Machine-learning estimates, not calculations

At the surrogate r²SCAN+rVV10 level, cubic LiBr(100) covered by hexagonal AlB2(10-12) (remark: this method failed a lab check: work of separation) shows a work of separation of 0.35 J/m².
According to surrogate r²SCAN+rVV10, the Ti-terminated Ti2SnC(0001)/Al(001) interface (remark: this method has passed no lab check, and failed one on pairs that react) has a work of separation of 3.99 J/m².
According to surrogate r²SCAN+rVV10, cubic CsPbF3(100) covered by orthorhombic TiSi(210) (remark: this method failed a lab check: work of separation) has a work of separation of 1.02 J/m².
At the surrogate r²SCAN+rVV10 level, α-Li3N(10-10) covered by orthorhombic Cd2GeAs4(001) shows a work of separation of 0.54 J/m².
According to surrogate r²SCAN+rVV10, hcp Os(0001) covered by cubic Ca(111) has a work of separation of 2.82 J/m².
At the surrogate r²SCAN+rVV10 level, cubic Sc3InN(100) covered by bcc W(110) shows a work of separation of 3.58 J/m².
At the surrogate r²SCAN+rVV10 level, TiO2(101) [I41/amd] covered by cubic Cs2PbCl6(110) shows a work of separation of 0.34 J/m².
According to surrogate r²SCAN+rVV10, Heusler Co2MnGe(111) covered by α-Ti3AlC2(0001) has a work of separation of 5.01 J/m².